Machine-learning estimates, not calculations

P6/mmm CoSn(0001) on P63/mmc BaAgP(11-20); ML-estimated r2SCAN+rVV10 (remark: this method failed a lab check: work of separation); work of separation per unit area 2.22 J/m^2
NdHg(111) (Pm-3m)/TiIr$_{3}$(111) (Pm-3m); ML-estimated r2SCAN+rVV10; work of separation per unit area 3.32 J/m^2